Estimates from a network trained on simulations for known or invented materials.

Calculations on v_O in copper(I) vanadate (C2, no. 5) (in the growth that favours it most) with ML-r2SCAN with HSE06 band edges (remark: further charges may be stable) yield a formation energy for EF in the middle of the band gap of 2.2 eV.

With ML-r²SCAN, we obtain for a-Si-Ta-O-N (cation ratio Si:Ta = 76:24, N/(N+O) = 0.26) (remark: a learned potential made the glass) an estimated band gap Eg including band-tail states of 2.5 eV.

Calculations on Zn2AsCl (I-42d, no. 122) with ML-r2SCAN+rVV10 yield a conduction-band effective mass of 0.18 m₀.

With an ML model of the study of adsorption in HSE06+D4 (starting from r2SCAN's structures), we obtain for the (100) surface of RuMoSi4 (P4/mmm) an E_ads(O) from HSE06+D4 of -0.8 eV.

Calculations on Cl vacancy in TlBiCu2Cl6 (R-3) with ML-HSE06 (remark: further charges may be stable) yield an ε(+/0) − Ev of 1.6 eV.

With ML-r²SCAN, we obtain for the arsenic–ruthenium anti-site defect pair in ruthenium diarsenide (Pnnm, no. 58) (charge: 0) a formation energy of a pair of neighbouring anti-site defects of 5.4 eV.

Calculations on Hf2Pa2O9 (Pmmn, no. 59) with ML-r²SCAN yield an estimated energy gap of 3.1 eV.

With ML-LDA, we obtain for the (021) face of Au2PdSn2Ag3Cs6 (Cmcm, no. 63) an E_surf of 0.3 J m⁻².

With ML-r2SCAN+rVV10, we obtain for Ag4TaNi3P4 (Pbcm) an estimated energy gap of 0.0 eV.

With ML-r²SCAN, we obtain for a crystalline HfZrN2/a-Al2O3 gate stack, interfacial oxygen 2 nm⁻² (remark: a learned potential made the glass; this method failed a lab check) a WF_eff of 3.9 eV.

With ML-r2SCAN+rVV10, we obtain for Y6SnSe4In (C2/m, no. 12) a K0 of 70 GPa.

Calculations on Mn2Ru3PbO12 (R3) with ML-r2SCAN+U yield a ΔEf of -1.4 eV per atom.